According to ML-r²SCAN+rVV10, the (112) surface of Tl2In4Ga4Te19 (P-4) has an ionization potential of 5.27 eV.
At the ML-r²SCAN+rVV10 level, a (001)-oriented surface of ZnBi(HPO4)(PO4)·2H2O (P21) shows an ionization potential of 7.45 eV.
At the ML-r²SCAN+rVV10 level, a (310)-oriented surface of C3H5N3O2 (Pna21) shows an ionization potential of 6.37 eV.
At the ML-r²SCAN level, the (100) surface of K2TaSbO6 (Fm-3m) shows an ionization potential of 4.60 eV.
At the ML-r²SCAN+rVV10 level, a (041)-oriented surface of Ac2Al4O9 (Pbam) shows an ionization potential of 5.77 eV.
At the ML-r²SCAN+D4 level, the (110) surface of Th2BrI3 (Pbcn) shows an ionization potential of 3.87 eV.
At the ML-r²SCAN+rVV10 level, a (001)-oriented surface of NiNbO3 (P-1) shows an ionization potential of 4.45 eV.
At the ML-r²SCAN level, the (010) surface of ScAsO4 (C2/c) shows an ionization potential of 8.41 eV.
According to ML-r²SCAN+rVV10, the (100) surface of Cs3YSe3 (P213) has an ionization potential of 3.58 eV.
At the ML-r²SCAN level, a (001)-oriented surface of BaGe4O9 (C2) shows an ionization potential of 6.30 eV.
At the ML-r²SCAN+rVV10 level, a (11-20)-oriented surface of ZnAlAsSe (R3m) shows an ionization potential of 5.75 eV.
At the ML-r²SCAN level, the (0001) surface of Au7ScO12 (R-3) shows an ionization potential of 6.64 eV.
According to ML-r²SCAN+rVV10, the (010) surface of BaCa9Si3O4 (C222) has an ionization potential of 2.09 eV.
At the ML-r²SCAN level, the (101) surface of AgZn2AlSe4 (I-42m) shows an ionization potential of 5.86 eV.
According to ML-r²SCAN, a (0001)-oriented surface of Mg3AlN3 (P-31m) has an ionization potential of 3.68 eV.
According to ML-r²SCAN+rVV10, the (001) surface of RbInSe2 (C2/c) has an ionization potential of 5.21 eV.